ML-DFT (r2SCAN) predicts that La2Zn3SnGe4 [P-4m2] has an average interband ε₂ between 800 and 2500 nm of 40.0.